Surrogate-model predictions

SrTiO₃ (100) (Pm3̄m) deposited on Gd₃BiO₃ (100) (C2/m) / ML-estimated r²SCAN+rVV10 / work of separation: 1.95 J/m²
K (110)–Nb₂O₅ (100) interface / ML-estimated r²SCAN+rVV10 (remark: this method failed a lab check: a work of adhesion's change between two substrates) / work of separation: 1.15 J/m²
RuSe₂ (100) (Pa3̄) deposited on KMnF₃ (100) (Pm3̄m) / ML-estimated r²SCAN+rVV10 / work of separation: 0.67 J/m²
Au (111) (Fm3̄m) deposited on PtSb (101̄1) (P6₃/mmc) / ML-estimated r²SCAN+rVV10 / work of separation: 1.93 J/m²